Q: What does ML-DFT (r2SCAN) give for the GaN(0001)–WIr3 interface?
A: The energy per unit interface area is 1.91 J m-2.